| crystal | space group | system | method | remark | result |
|---|---|---|---|---|---|
| Ca4N2ICl | R32, #155 | - | ML-r²SCAN+rVV10 | - | hole mass 10.0 mₑ |
| SrLa2AlO | Cm, #8 | La–Al antisite pair, charge: 0 | ML-r2SCAN meta-GGA | - | total energy change on exchanging the positions of two nearby atoms 2.64 eV |
| film of Imm2 Cu2SnTe3(101) on P-3m1 CaMg2N2(0001) | - | - | ML-r²SCAN+rVV10 | this method failed a lab check | work of separation W_sep 0.81 J m⁻² |
| YAu3F12(10-11) | R-3c, #167 | - | ML-r2SCAN meta-GGA | - | surface energy σ 0.39 J m⁻² |
| melt-quenched amorphous B0.39Ta0.31Ca0.3O0.212N0.965 | - | - | ML-r²SCAN+rVV10 | a learned potential made the glass | density 5.27 g/cm3 |
| film of Fm-3m MgO(100) on Pm-3n W(111) | - | - | ML-r²SCAN+rVV10 | this method failed a lab check | work of separation W_sep 1.78 J m⁻² |
| Li6W2O7 | P-1, #2 | - | ML-HSE06 hybrid DFT | - | optical dielectric constant 4.33 |
| BAs(110) covered by Ti5Si3 | - | - | ML-r2SCAN meta-GGA | - | interface energy E_int 0.88 J m⁻² |